ML-r2SCAN meta-GGA gives CsTaMoO6 (space group Imma) an estimated energy gap of 2.58 eV.

ML-r2SCAN+rVV10 predicts that monoclinic TlLaGeS4 (space group No. 11) has an estimated energy gap of 2.34 eV.

ML-r2SCAN meta-GGA predicts that orthorhombic Zr4Ge5As (space group No. 63) has an estimated energy gap of 0.00 eV.

ML-r2SCAN+rVV10 gives monoclinic ordered PdSe0.5S0.5 (space group No. 10) an estimated energy gap of 0.00 eV.

ML-r2SCAN meta-GGA predicts that tetragonal Y16InAg11 (space group No. 81) has an estimated energy gap of 0.00 eV.

ML-r2SCAN+rVV10 gives tetragonal K2Na7Si3AsP6 (space group No. 115) an estimated energy gap of 1.23 eV.

ML-r2SCAN+rVV10 predicts that monoclinic HgPu2Br6 (space group No. 12) has an estimated energy gap of 0.65 eV.

ML-r2SCAN meta-GGA predicts that monoclinic HgSn29N40 (space group No. 6) has an estimated energy gap of 0.31 eV.

ML-r2SCAN meta-GGA gives cubic Tm6Mg23C (space group No. 225) (remark: 4f levels left out) an estimated energy gap of 0.00 eV.

ML-r2SCAN+U predicts that tetragonal CaCdMnF6 (space group No. 102) has an estimated energy gap of 3.10 eV.

ML-r2SCAN meta-GGA gives rhombohedral Cs4CaMg3F12 (space group No. 166) an estimated energy gap of 7.70 eV.

ML-r2SCAN+rVV10 predicts that monoclinic Y3Ti2HfAs6 (space group No. 12) has an estimated energy gap of 0.00 eV.

ML-r2SCAN meta-GGA predicts that monoclinic ZrTaPd (space group No. 6) has an estimated energy gap of 0.00 eV.

ML-r2SCAN meta-GGA gives La2CoGaC (space group P4/mmm) an estimated energy gap of 0.00 eV.

ML-r2SCAN meta-GGA predicts that tetragonal LaTi2Ru3 (space group No. 123) has an estimated energy gap of 0.00 eV.

ML-r2SCAN meta-GGA gives trigonal Ti2MoCa2P (space group No. 162) an estimated energy gap of 0.00 eV.